Rough figures, taken from calculations and perturbed at random.

The table lists the approximate DFT-r2SCAN E_seg,min for Ni alloyed with vanadium (T = 850 K) as -0.4 eV.
For a system consisting of Pd alloyed with C (T = 900 K), the approximate DFT-r2SCAN E_seg,min is about -0.26 eV.
Question: For Ir alloyed with H (T = 550 K), what is the E_seg,min in approximate DFT-r2SCAN? Answer: -0.9 eV.
Entry for W in Co at 800 K: approximate DFT-r2SCAN E_seg,min = -0.95 eV.
The E_seg,min for Ru alloyed with Ni (T = 700 K), according to approximate DFT-r2SCAN, is -0.58 eV.
We consider Ir alloyed with Sn (T = 800 K), for which the approximate DFT-r2SCAN E_seg,min is -0.95 eV.
What does approximate DFT-r2SCAN give for the E_seg,min of Si in Al at 650 K? about -0.14 eV.
Method: approximate DFT-r2SCAN; property: E_seg,min; structure: Mn in Rh at 550 K; value: -0.18 eV.
Estimated E_seg,min for Cu alloyed with Fe (T = 450 K) (approximate DFT-r2SCAN): 0.12 eV.
Entry for Cu alloyed with Os (T = 550 K): approximate DFT-r2SCAN E_seg,min = -0.21 eV.
For reference, the approximate DFT-r2SCAN E_seg,min for vanadium in Mo at 500 K is about 0.01 eV.
In the case of Cu alloyed with Tl (T = 650 K), the E_seg,min from approximate DFT-r2SCAN is about -1.10 eV.
Here the E_seg,min for Co alloyed with Hg (T = 400 K) is given by approximate DFT-r2SCAN as -1.35 eV.
The short answer is that the approximate DFT-r2SCAN E_seg,min for Ni alloyed with Pt (T = 550 K) is -0.69 eV.
The table lists the approximate DFT-r2SCAN E_seg,min for Tl in Ti at 600 K as -0.10 eV.
In approximate DFT-r2SCAN, the E_seg,min associated with Ru alloyed with Al (T = 600 K) is about -0.48 eV.
For Co alloyed with O (T = 750 K), approximate DFT-r2SCAN gives the E_seg,min as -1.51 eV.
The value we adopt for the approximate DFT-r2SCAN E_seg,min of Al alloyed with Se (T = 600 K) is -1.76 eV.
